Machine-learned estimates follow: all values approximate what the named method would give, and none is a calculation or measurement. Some random noise has been added.

For a system consisting of the Rh(001)/polar orthorhombic hafnia-type ZrO2(100) interface after the addition of N at 5.8 atoms per nm² (remark: not checked against measurements), the estimated r2SCAN interfacial work of separation is about 0.5 J/m2.
With exchange and correlation described by estimated r2SCAN, the work of adhesion (energy per area to part the interface into relaxed surfaces, leaving the impurity where the energy is lower) for HfSi(111) (FeB structure) covered first with a sheet density of 4.1e14 B atoms per cm² and then with Ag(001) (remark: not checked against measurements) is 2.2 J/m².
Turning to Cu(111) bonded to anti-rutile-type Ti2N(111) with 3.1e14 Cl atoms per square centimetre in between (remark: not checked against measurements), the estimated r2SCAN relaxed film-substrate work of separation amounts to 0.39 J/m².
The estimated r2SCAN+rVV10 result for the work of separation (relaxed, with the impurity staying on whichever surface gives the lower energy) of V(110) deposited over F at 5.1 atoms per nm² on V-ended SrVO3(001) (cubic perovskite structure) (remark: this method has passed no lab check, and failed one on pairs that react) is 1.4 J/m².
We report the estimated r2SCAN+rVV10 relaxed separation energy per unit area for a layer of Ru(0001) on a substrate of tetragonal zirconia-type HfO2(001) with 2.6 atoms/nm² of O sandwiched between them (remark: this method failed a lab check: a work of adhesion's change between two substrates) as 2.0 J/m².
The predicted work of separation after relaxation for the interface between Cr(110) and FeB-type TiB(210) containing 5.1e14 Cl atoms per square centimetre (remark: this method has passed no lab check, and failed one on pairs that react), using estimated r2SCAN+rVV10, is 1.2 J/m2.
In this work, the work of separation after relaxation for the TiN(001)/TaN-ended ε-Fe2N-type Ta2N(11-21) junction incorporating 13.7 atoms of Ti per square nanometre (remark: not checked against measurements) at the estimated r2SCAN level is 2.65 J/m2.
Turning to the Ru(0001)-on-matlockite-type BiOCl(001) interface carrying 7.3e14 N atoms per square centimetre (remark: this method failed a lab check: a work of adhesion's change between two substrates), the estimated r2SCAN+rVV10 relaxed separation work (lower of the values for leaving the impurity on the film or on the substrate) amounts to 0.39 J/m2.
In this work, the relaxed adhesion energy (work per area to split the interface, minimized over which surface keeps the impurity) for Ag(111) bonded to RuO2(110) (rutile structure) with 5.1 atoms/nm² of Cl in between (remark: not checked against measurements) at the estimated r2SCAN level is 0.2 J/m2.
The relaxed adhesion energy (work per area to split the interface, minimized over which surface keeps the impurity) obtained with estimated r2SCAN+rVV10 for a film of Pt(001) on ZrO2(001) (tetragonal zirconia structure) with S at 0.88 monolayer coverage at the interface (remark: this method failed a lab check: a work of adhesion's change between two substrates) is about 0.5 J/m².
When an interface holding 2/3 ML of Si between AgMg(110) and orthorhombic perovskite-type LaScO3(100) (remark: this method failed a lab check: a work of adhesion's change between two substrates) is treated with estimated r2SCAN+rVV10, the relaxed separation energy per unit area is about 1.1 J/m2.
